Estimated by a model fitted to DFT

Compound, Functional, Remark, Ideal work of separation [J/m2]
SiC(110) [F-43m] covered by hexagonal CrSb(0001), ML-estimated r2SCAN+rVV10, this method failed a lab check: work of separation, 2.48
orthorhombic CaNb2O4(010) covered by trigonal Ti2O(0001), ML-estimated r2SCAN+rVV10, this method failed a lab check: work of separation, 1.89
Y(0001) on Ti-ended Ti3SiC2(0001) (312 MAX structure), ML-estimated r2SCAN+rVV10, "this method has passed no lab check, and failed one on pairs that react", 3.04
Fm-3m CoSi2(110) on I4/mcm CoSn2(101), ML-estimated r2SCAN+rVV10, -, 2.16
Pm-3m NdZn(100) on Immm CsS(011), ML-estimated r2SCAN+rVV10, this method failed a lab check: work of separation, 1.25
P63/mmc Zr(10-11) on P42/ncm AuI(001), ML-estimated r2SCAN+rVV10, this method failed a lab check: work of separation, 1.84
orthorhombic Cs2P3(100) covered by cubic CsBr(110), ML-estimated r2SCAN+rVV10, -, 0.22
tetragonal Sr4P2O(001) covered by tetragonal Mo5Si3(100), ML-estimated r2SCAN+rVV10, this method failed a lab check: work of separation, 1.78
hexagonal LiO(11-20) covered by inverse perovskite K3AuO(110), ML-estimated r2SCAN+rVV10, -, 1.25
cubic TaN(100) covered by cubic LaSb(100), ML-estimated r2SCAN+rVV10, -, 1.32
I4/mcm Mo5Ge3(110) on Fm-3m NdSb(100), ML-estimated r2SCAN+rVV10, -, 1.94
P-43n Ag3PO4(110) on P4/mmm K2PdCl4(201), ML-estimated r2SCAN+rVV10, -, 0.46
orthorhombic SiS2(110) covered by trigonal CaMg2N2(0001), ML-estimated r2SCAN+rVV10, -, 0.23
R-3c InF3(0001) on P-3m1 Ho2O2Se(0001), ML-estimated r2SCAN+rVV10, -, 1.09
tetragonal Ti5Te4(110) covered by face-centered cubic Au(100), ML-estimated r2SCAN+rVV10, -, 1.38
tetragonal Ca4Sb2O(001) covered by orthorhombic Ca3VN3(100), ML-estimated r2SCAN+rVV10, -, 0.87
inverse perovskite K3AuO(110) covered by trigonal Se(10-10), ML-estimated r2SCAN+rVV10, -, 0.49
monoclinic CuAl(10-1) covered by cubic VN(100), ML-estimated r2SCAN+rVV10, -, 1.35
hexagonal Li3P(0001) covered by pyrochlore Bi2Ru2O7(111), ML-estimated r2SCAN+rVV10, this method failed a lab check: work of separation, 1.18
cubic Rb2S(110) covered by cubic Mg2Sn(110), ML-estimated r2SCAN+rVV10, -, 0.56
Cmc21 Bi2SiO5(100) on I4/mmm Ba4Sb2O(001), ML-estimated r2SCAN+rVV10, -, 1.4
cubic GaN(110) covered by tetragonal NbPd3(101), ML-estimated r2SCAN+rVV10, this method failed a lab check: work of separation, 4.09
trigonal Te(10-10) covered by cubic SrCl2(111), ML-estimated r2SCAN+rVV10, -, 0.2
Im-3m Nb(110) on Fddd BaAu2P4(111), ML-estimated r2SCAN+rVV10, this method failed a lab check: work of separation, 2.5